Estimates for ideal, clean interfaces

According to ML-r2SCAN+rVV10, a Rh(001) coating on NiSi(011) (remark: this method has passed no lab check, and failed one on pairs that react) has a W_sep of 4.71 J/m2. At the ML-r2SCAN+rVV10 level, tetragonal YSi2(103)/Ag3Sn(001) shows a W_sep of 1.33 J/m2.